CuIn5S8 [F-43m] | ML-r2SCAN | formation enthalpy: -0.75 eV atom⁻¹
Y2AgSe [Cmcm], neutral Ag vacancy, Ag-rich | ML-r2SCAN+rVV10 | formation energy: 1.28 eV
Rh1 S4 Zr2 [No. 12] | ML-r2SCAN | K_0: 93 GPa
melt-quenched amorphous Se₆₇Si₂₄Ge₉ | ML-r2SCAN with HSE06's shift (remark: a learned potential made the glass; this method failed a lab check) | estimated optical band gap (Tauc): 2.04 eV
(0001)-oriented In2 Te4 V1 surface [No. 166] | ML-rev-vdW-DF2 | work function Φ: 4.27 eV
(010)-oriented Be1 Ga1 Rb1 Te3 surface [No. 63] | ML-r2SCAN+rVV10 | IP: 3.03 eV
SrFeMoO5 [C2/c] | ML-r2SCAN+U | estimated band-gap energy: 0.74 eV
Se5 Si2 Y7 [No. 139] | ML-r2SCAN | K_0: 76 GPa
melt-quenched amorphous Ga₂O₃-ZnO-SnO₂ (39.9 mol% Ga₂O₃ and 16.8 mol% SnO₂, balance ZnO) | ML-r2SCAN (remark: a learned potential made the glass) | static dielectric constant: 12.4
Br2 Co1 Ga2 O3 [No. 1] | ML-r2SCAN+U+rVV10 | K_0: 40.7 GPa
(010)-oriented Cd2 In1 Sb1 Se2 surface [No. 44] | ML-r2SCAN | IP: 5.16 eV
Co1 O8 V3 [No. 164] | ML-r2SCAN+U | effective mass of a hole (m*_h): 5.6 m_e